Learned estimates of DFT results for real and hypothetical materials (not calculations):

We ran ML-r2SCAN with HSE06 band edges on ZrOs on AlP(110) (remark: this method failed a lab check) and found that its n-SBH is 0.50 eV.

We ran ML-r2SCAN on H12C9NClO3 (Cc, #9) (for T = 300 K) and found that its lattice thermal conductivity without isotope scattering is 1.15 W m-1 K-1.